Estimates, from a fitted model

For each compound: ML-estimated bandgap [eV]; ML-estimated Debye temperature [K]; ML-estimated total thermal conductivity [W/(m K)]
Ba2Mn0.85Co0.15Ag1.86Te2O2 = 1.08 185 1.1
Ga0.5Ag1.5Te2.6 = 0.46 140 1.9
NbPO4 = 3.09 454 3.6
NaNd2TaTe6 = 0.41 163 0.62
Sr3TaFe0.75Co2.25Si2O14 = 2.60 425 1.7
KMgO2 = 3.92 483 4.6
Li2Cu3O(SO4)3 = 2.96 429 2.6
Pd3LaNb3O12 = 1.51 426 2.4
Cu1.53Ag0.47ZnSnS4 = 1.49 288 2.0
Cu1.93Zn0.9702Cd0.0098Si1.03Se4 = 2.25 269 1.8
Sr7Mn3Ge6As2O25 = 3.44 369 1.6
K0.03Cs0.97Li2BS3 [Pnma] = 3.96 228 1.0
Sr3Al1.85La0.15P4 = 1.80 326 1.7
Te8Zn3Ag4Sb2 = 0.89 163 0.56
Cr4SbAs3Se12 = 0.75 223 1.3
BaNaAsS3 = 2.61 220 0.8
CdHg4O5 = 2.03 151 2.3
MnS0.99Se0.01 = 3.14 309 4.4
Cs0.97K0.03AsS2 = 2.55 144 0.9
CaOsO3 = 0.22 438 4.9
Ba3Sr4Mg2Sb6 = 1.08 208 1.2
KGaTe2 = 1.65 164 1.3
BaB4Sb2Se12 = 1.92 170 0.9
Ga0.1Fe1.9O3 = 2.24 572 9
BaC2(SeN)2 = 4.29 173 1.9
Au0.6365Cu0.0335S2 = 1.53 176 2.4
NaTb9(Cd2Se9)2 = 1.96 196 1.6
Sr3In1.5Co0.5O6 = 2.63 382 2.0
Al0.13Ga0.87Sb = 0.87 273 12
Sm3ZnAlS7 = 2.85 300 1.0
Cs1.6Rb0.4KBiCl6 = 3.33 151 0.41
Hg0.99Cd0.01O = 2.18 144 2.4